Machine-learning estimates for known or invented materials (not first-principles results):

[ML-r²SCAN] monoclinic Ag3Au4Sn2 intermetallic (C2/m, No. 12): interband ε2 (5 eV) = 4.5